All values below are estimates from a machine-learned model of what the named method would give, not calculations or measurements. Some random noise has been added.

For the P_B–W_i center in h-BN (P63/mmc), the ML-predicted HSE06 binding energy for neutral defects (isolated defects minus complex) is about 1.9 eV.
With ML-predicted HSE06, the E_bind (positive means attraction) for neutral pair from neutral constituents for a N-on-O substitution adjacent to a Sr-on-Mg substitution in magnesium monoxide is 0.38 eV.
Using ML-predicted HSE06, we find that the binding energy (positive if they attract) (between neutral defects) for Zn on B's site next to interstitial N in zinc-blende BAs is 1.3 eV.
For the C_i–Hf_i complex in 3C-silicon carbide, the pair binding energy (positive = bound) for neutral pair from neutral constituents expected from ML-predicted HSE06 is about 2.3 eV.
With the ML-predicted HSE06 functional, the binding energy (positive if they attract) (between neutral defects) for a gold–platinum defect pair (Auᵢ–Ptᵢ) in AlN (aluminium nitride) works out to 3.1 eV.
The short answer is that the ML-predicted HSE06 E_bind (> 0 is attractive) for neutral defects for Au on Si's site next to interstitial Li in α-quartz SiO2 (P3221) is 5.63 eV.
The ML-predicted HSE06 binding energy (positive if they attract) (between neutral defects) for a vacancy of O next to interstitial Ru in theta-Al2O3 (C2/m) is about 4.6 eV.
